ML-r²SCAN+rVV10 predicts that SnTe8Pt3S24 [C2/m] (remark: without LO-TO splitting) has a top optical phonon of 381 cm⁻¹.
ML-r2SCAN predicts that Hf2MgAsP4OsS13 [Pc, no. 7] (remark: without LO-TO splitting) has a top optical phonon of 605 cm⁻¹.
ML-r2SCAN predicts that FeTeO3 [P-1, no. 2] (remark: without LO-TO splitting) has a top optical phonon of 719 cm⁻¹.
ML-r²SCAN+rVV10 gives ZnThAs2 [I-42d, no. 122] (remark: without LO-TO splitting) a top optical phonon of 210 cm⁻¹.
ML-r2SCAN gives ordered Zr0.5Hf0.5O2 [Pnnm, no. 58] (remark: without LO-TO splitting) a top optical phonon of 777 cm⁻¹.
ML-r2SCAN gives Li6MoN4 [P42/nmc] (remark: without LO-TO splitting) a top optical phonon of 874 cm⁻¹.
ML-r2SCAN gives Sc5In2Te2 [Cmce, no. 64] (remark: without LO-TO splitting) a top optical phonon of 249 cm⁻¹.
ML-r²SCAN0 predicts that NaSb5O8 [P-1, no. 2] (remark: without LO-TO splitting) has a top optical phonon of 774 cm⁻¹.
ML-r²SCAN+U gives MgFe2O4 [P21/m, no. 11] (remark: without LO-TO splitting) a top optical phonon of 665 cm⁻¹.
ML-r2SCAN predicts that SrGa4S7 [P-3m1] (remark: without LO-TO splitting) has a top optical phonon of 433 cm⁻¹.
ML-r²SCAN+rVV10 predicts that Zn3SiGe2As6 [Fmm2, no. 42] (remark: without LO-TO splitting) has a top optical phonon of 386 cm⁻¹.
ML-r2SCAN gives Ca2ScAgS4 [P2/m, no. 10] (remark: without LO-TO splitting) a top optical phonon of 322 cm⁻¹.